Estimated by a model fitted to DFT

[estimated DFT-r2SCAN] diamond-cubic germanium, Sn–vacancy pair moving on the Ge sublattice, q = 0: migration barrier = 0.99 eV